Estimated by a model fitted to DFT

crystal	case	method	result
4H-SiC	Sc on the Si sublattice as a nearest neighbour of As occupying one C site	ML-predicted HSE06	binding energy (positive if they attract) (Fermi level at the conduction band's bottom) 0.57 eV
α-Al2O3	nearest-neighbour configuration of substitutional Nb on the Al site and substitutional Mg on the Al site	ML-estimated HSE06	charge-conserving binding energy for Mg_Al(-1) + Nb_Al(+2) → Mg_Al–Nb_Al(+1) 1 eV
wurtzite GaN	As on N's site next to Ta on Ga's site	estimated HSE06	binding energy with the Fermi level at the valence band's top -0.27 eV
monoclinic HfO2	Cr interstitial in the first coordination shell of Ca substituting for Hf	ML-estimated HSE06	energy gain upon Ca_Hf(-2) + Cr_i(+4) → Ca_Hf–Cr_i(+2) 2.61 eV